In place of calculations or measurements, all entries below give a machine-learned model's estimate of what the named method would yield. Some random noise has been added.

This section concerns IrO2(101) (rutile structure) coated with Ag(001), with S at an areal density of 6.1 nm^-2 at the boundary (remark: not checked against measurements), whose relaxed adhesion energy (work per area to split the interface, minimized over which surface keeps the impurity) in ML-estimated r²SCAN is 1.0 J/m².
Using ML-estimated r²SCAN, we find that the best-site segregation energy (interface minus semiconductor interior) for interstitial Cr at the interface between a-Ti0.6Zn0.4O1.6 and SiGe(001) (remark: an idealized interface; a learned potential made the glass) is -0.75 eV.
The ML-estimated HSE06 data give the trapping energy (energy released when the neutral cluster binds one more neutral interstitial) for the O interstitial attached to a dopant-vacancy complex of composition B3V in diamond cubic Si as 2.3 eV.
In the case of interstitial Cu placed at the CoSi2-on-Ge(111) interface (remark: an idealized interface), the segregation energy per atom (most stable interface position minus a position inside the semiconductor) from ML-estimated r²SCAN is -1.06 eV.
For nitrogen at an interstitial site next to a substitutional indium atom in diamond cubic elemental silicon, ML-estimated HSE06 gives the E<sub>bind</sub> (neutral defects, positive means attraction) as 0.7 eV.
[ML-estimated r²SCAN] The solute segregation energy (energy with the dopant at its preferred interface site less that with it in the semiconductor) for a single Pd interstitial at the interface between YGa and Si(111) (remark: an idealized interface) is -4.3 eV.
The ML-estimated r²SCAN data give the relaxed work of separation (cost per unit area of detaching the film, with the impurity on the more favourable face) for a layer of Bi(0001) on a substrate of ZrO2(101) (tetragonal zirconia structure) with Mn impurities at 8.1e14 cm⁻² sandwiched between them (remark: not checked against measurements) as 0.7 J/m².
With exchange and correlation described by ML-estimated r²SCAN, the dopant segregation energy (positive if the dopant prefers the semiconductor interior to every interface site) for Sb on a host lattice site at the interface of Si(110) with an overlayer of CuS2 (remark: an idealized interface) is -0.6 eV.
With ML-estimated r2SCAN+rVV10, the interfacial work of separation for Co(0001) deposited over a sheet density of 6.0e14 Cl atoms per cm² on Al-terminated LiAlO2(101) (γ-LiAlO2 structure) (remark: this method failed a lab check: a work of adhesion's change between two substrates) is 0.5 J/m².
Method: ML-estimated HSE06; property: binding energy of the complex for neutral pair from neutral constituents (positive if bound); structure: a substitutional Sb impurity at the Al site neighboring a substitutional Hf impurity at the Al site in 2H-AlN; value: about 0.6 eV.
